compound; symmetry; theory; remark; result
Cu3 Nb2 O8 (1-10) surface; P-1, no. 2; ML-r²SCAN+U+rVV10; -; ionization energy 7.02 eV
I7 K3 Tl2; I4/mmm, no. 139; ML-r²SCAN+rVV10; -; formation enthalpy -1.04 eV/atom
interface between Zr3Ag and HfO2; -; ML-DFT (r2SCAN); a learned potential made the glass; W_sep (unrelaxed) 3.06 J/m²
BaZrO3(100) with a Sn(110) overlayer; -; ML-r²SCAN+rVV10 with HSE06 band edges; this method failed a lab check; φ_Bn 1.52 eV
interface of LaScO3 with PbTiO3 on a (001) GdScO3 substrate; -; an ML model of a dielectric-dependent hybrid with spin–orbit coupling; this method failed a lab check; valence band step from PbTiO3 to LaScO3 -1.08 eV
Ag1 Li1 Mg1 Se4 Si1 (010) surface; Pc, no. 7; ML-r²SCAN+rVV10; -; ionization energy 6.01 eV
ML WS2 channel with an Y0.6Be0.4O1.3 dielectric; -; ML-r²SCAN with hybrid band edges; "a learned potential made the glass; this method failed a lab check"; conduction band step from WS2 to Y0.6Be0.4O1.3 3.30 eV
Al8 Ir14 Mn1 Si7 Tm7; Imma, no. 74; ML-DFT (r2SCAN); -; formation enthalpy -1.07 eV/atom